Estimates from a network trained on simulations for real and hypothetical materials

IrGe4 (0001) (P3121) on RhSi (100) (P213), coincidence cell 2 by ML-r2SCAN+rVV10 → ΔΦ (film relative to the substrate) 0.0 eV
Imm2 Cu2SnTe3(010) on Immm Nb3B4(001) by ML-r2SCAN+rVV10 → ΔΦ (film relative to the substrate) 0.5 eV
ZrSi2 (021) (Cmcm) on Zr5Ge3 (10-10) (P63/mcm) by ML-r2SCAN+rVV10 → ΔΦ (film relative to the substrate) 1.3 eV
LaTe (100) (Fm-3m) on Ti (10-10) (P63/mmc) by ML-r2SCAN+rVV10 → ΔΦ (film relative to the substrate) -1.1 eV
Pm-3m VTc(110) on I4/mmm TiAl3(001) by ML-r2SCAN+rVV10 → ΔΦ (film relative to the substrate) 0.5 eV
WC (10-11) (P-6m2) on TiAlN2 (110) (P4/mmm) [rock salt (100)] by ML-r2SCAN+rVV10 → ΔΦ (film relative to the substrate) 1.8 eV
Ni3Sn4 (001) (C2/m) on NbO (100) (Pm-3m) by ML-r2SCAN+rVV10 → ΔΦ (film relative to the substrate) 1.1 eV
Ta2N (0001) (P-31m) on CoSi (100) (P213) by ML-r2SCAN+rVV10 → ΔΦ (film relative to the substrate) 0.3 eV